Machine-learning estimates for known or invented materials (not simulated directly):

With ML-r²SCAN, we obtain for Dy4CaB2O10 in P2_1/c, no. 14 (at 300 K) a lattice thermal conductivity κl in the absence of isotopic disorder of 2.72 W m-1 K-1.